P63/mmc Ti2AlC(0001) on P-421m BaTe3(001) | ML-r²SCAN+rVV10 with HSE06 band edges (remark: this method failed a lab check) | electron barrier height: 0.43 eV
film of TiN(001) on AlF3(10−10) | ML-r²SCAN+rVV10 with HSE06 band edges | electron barrier height: 1.82 eV
Cr2I2Cl [C2/m] | ML-r²SCAN+rVV10 | CBM effective mass: 1.95 m0
Sc6CuP2 [P-62m] | ML-r2SCAN | predicted band gap E_g: 0.00 eV
monolayer BiOBr on Au(110) | ML-r²SCAN+rVV10 | unrelaxed work of separation W_sep: 0.45 J m⁻²
Ru(11-20)/ML SnS2 contact | ML-r²SCAN+rVV10 with HSE06 band edges (remark: this method failed a lab check) | electron barrier height: 0.73 eV
Pb2ZrAg3 [P-3m1], (10-12)-oriented surface | ML-r2SCAN | work function Φ: 4.19 eV
Mg31TiO32 [Pm-3m] | ML-r²SCANh | ion-clamped dielectric constant: 3.04
CsTiVF6 [Imma], (0 1 3)-oriented surface | ML-r2SCAN | ionisation energy: 2.91 eV
In0.375Al0.0625Ga0.5625P/In0.1875Al0.5Ga0.3125P0.1875Sb0.8125 on InP(001) | ML-HSE06+SOC (remark: this method failed a lab check) | conduction band discontinuity ΔE_c (positive if higher in In0.1875Al0.5Ga0.3125P0.1875Sb0.8125): 0.39 eV
Zr5Si3(10-10)/BaF2(111) contact, fit 2 | ML-r²SCAN+rVV10 with HSE06 band edges (remark: this method failed a lab check) | electron barrier height: 1.65 eV
Fe(110)/ML MoSe2 contact | ML-r²SCAN+rVV10 with HSE06 band edges (remark: this method failed a lab check) | electron barrier height: 0.79 eV